Estimates for ideal, clean interfaces

According to ML-estimated r2SCAN+rVV10, the Ti$_6$Ge$_5$(010)/PbTi$_3$O$_7$(100) interface (remark: this method failed a lab check: work of separation) has a separation work of 1.42 J m-2.